Surrogate-model predictions

Compound  Functional  Remark  Work of separation [J/m²]
LaB6 (111) on Ba3V2O8 (0001)  ML-r2SCAN+rVV10  this method failed a lab check: work of separation  0.78
R-3c Ga2O3(10-11) on R-3m RbSmO2(10-14)  ML-r2SCAN+rVV10  -  1.35